Estimated by a model fitted to DFT

| formula | method | remark | ideal work of separation [J m⁻²] |
|---|---|---|---|
| Fd-3m HfW2(111) on P6422 TaSi2(0001) | ML-r²SCAN+rVV10 | - | 5.41 |
| orthorhombic In₄Te₃ (010) on top of cubic BaF₂ (110) | ML-r²SCAN+rVV10 | - | 0.25 |
| cubic Ta (100) on top of tetragonal MnIr (101) | ML-r²SCAN+rVV10 | - | 4.45 |
| hexagonal Nb₄AlC₃ (0001) on top of tetragonal FePd (101) | ML-r²SCAN+rVV10 | - | 4.41 |
| hexagonal ZnS (0001)A on top of rhombohedral KErTe₂ (0001) | ML-r²SCAN+rVV10 | - | 0.33 |
| cubic ZrMo₂ (110) on top of hexagonal AlN (11-20) | ML-r²SCAN+rVV10 | this method failed a lab check: work of separation | 2.67 |
| C2/m CuAl(001) on Pca21 PtGeSe(010) | ML-r²SCAN+rVV10 | this method failed a lab check: work of separation | 1.42 |
| TaN (10-10) (P-62m) on top of cubic VN (100) | ML-r²SCAN+rVV10 | - | 3.62 |
| cubic ZnTe (111)B on top of rhombohedral KLaS₂ (0001) | ML-r²SCAN+rVV10 | - | 0.53 |
| hexagonal Be (0001) on top of tetragonal CuAlS₂ (103) | ML-r²SCAN+rVV10 | this method failed a lab check: work of separation | 1.29 |
| orthorhombic BaNb₂O₆ (001) on top of rhombohedral KLaO₂ (0001) | ML-r²SCAN+rVV10 | - | 1.05 |
| Al(001) on Si-ended W5Si3(110) (W5Si3 structure) | ML-r²SCAN+rVV10 | this method has passed no lab check, and failed one on pairs that react | 2.1 |
| trigonal MgBe₂N₂ (0001) on top of orthorhombic SnS (100) | ML-r²SCAN+rVV10 | - | 0.36 |
| cubic Co₂MnGa (100) on top of orthorhombic CrB₄ (101) | ML-r²SCAN+rVV10 | - | 4.68 |
| cubic YPt₂ (111) on top of cubic Li₂S (111) | ML-r²SCAN+rVV10 | this method failed a lab check: work of separation | 1.19 |
| Pnma CoB(001) on I4/mmm VNi3(001) | ML-r²SCAN+rVV10 | - | 5.15 |